Estimated by a model fitted to DFT

With ML-predicted r2SCAN+rVV10, we obtain for Cmcm SrSn(001) on Pm-3m LaPd3(110) an ideal work of separation (W_sep) of 2.22 J/m^2.